# Approximate values from a learned model for possibly hypothetical materials (not simulated directly)

1. rhombohedral LiMnGaO3 in R3m: ML-r²SCAN+U compression modulus 132 GPa
2. trigonal MgLa2C in P-3m1: ML-r²SCAN compression modulus 41.0 GPa
3. trigonal BiRhWO6 in P-31c: ML-r²SCAN compression modulus 153 GPa
4. hexagonal Zr5Y3C in P63/mcm: ML-GGA-PBEsol compression modulus 79 GPa
5. tetragonal CaCo2GeP in I4mm: ML-r²SCAN compression modulus 105 GPa
6. rhombohedral Cu3ReO2 in R-3m: ML-r²SCAN+U compression modulus 119 GPa
7. Y18Ti3MnHC4 in Pbcm: ML-r²SCAN compression modulus 58 GPa
8. MoCrAs4 in Cm: ML-r²SCAN compression modulus 109 GPa
9. tetragonal AgSmSe2 in I41/amd: ML-r²SCAN+rVV10 compression modulus 64 GPa
10. orthorhombic Ti4Pd4Zn in Amm2: ML-r²SCAN compression modulus 153 GPa
11. tetragonal Sc2InAl2 in P4/mbm: ML-r²SCAN compression modulus 80 GPa
12. LuSb8Ir3O12F12 in R32: ML-r²SCAN compression modulus 50.0 GPa